Neural-network predictions for known or invented materials (not simulated directly).

ML-r²SCAN with hybrid band edges run on amorphous Hf0.9Sr0.1O1.9 on Ge (remark: a learned potential made the glass; this method failed a lab check) finished: electron barrier = 2.79 eV
ML-r²SCAN+rVV10 run on C22H15ClN2 [#2] finished: mean electron mass = 6.2 m_e
ML-DFT-r2SCAN run on ordered TiMo2As2Se0.5S1.5 [#51] finished: shear modulus = 55 GPa
ML-DFT-r2SCAN run on amorphous P21.8Y8.3Al7.5O31.2N31.2 (remark: a learned potential made the glass) finished: static dielectric constant = 10.1
ML-r²SCAN+U run on FeSbO4 [#14], (011) slab finished: ionization energy = 7.77 eV
ML-r²SCAN+rVV10 with HSE06 band edges run on single-layer WSSe (Se side down) contacted by Sb (0001) (remark: this method failed a lab check) finished: electron barrier = 0.78 eV
ML-DFT-r2SCAN run on Mn3Sn [I4/mmm] finished: shear modulus = 55 GPa
ML-r²SCAN0 run on ErCuOS [#166] finished: electronic permittivity = 5.51
ML-DFT-r2SCAN run on Ti8InGa17Fe2Co7 [#99] finished: plasma frequency = 2.15 eV
ML-HSE06+SOC run on interface of AlGaSb (Al fraction 0.125) with In0.5625Al0.3125Ga0.125As0.875Sb0.125 on a (001) GaSb substrate (remark: this method failed a lab check) finished: hole barrier from the first layer into the second = 0.46 eV
ML-r²SCAN+rVV10 run on Bi17Te5As3 [#148] finished: bulk modulus = 33.4 GPa
ML-r²SCAN with hybrid band edges run on single-layer MoS2 with an a-Y0.6Mg0.4O0.79N0.34 overlayer (remark: a learned potential made the glass; this method failed a lab check) finished: electron barrier = 2.45 eV
ML-DFT-r2SCAN run on Ca6Hg5Tl [#71] finished: predicted band gap = 0.00 eV
ML-DFT-r2SCAN run on MgSnSi2O6 [#15], at a temperature of 300 K finished: isotopically pure lattice thermal conductivity = 3.3 W/(m K)
ML-DFT-r2SCAN run on ZrNiAu [#216] finished: phonon-limited resistivity at 300 K = 25.0 μΩ cm
an ML model of a dielectric-dependent hybrid+SOC run on interface of β-(Al0.375Ga0.625)2O3 with β-(In0.125Ga0.875)2O3 on a (001) β-Al1.25Ga0.75O3 substrate (remark: this method failed a lab check) finished: electron barrier from the first layer into the second = -0.96 eV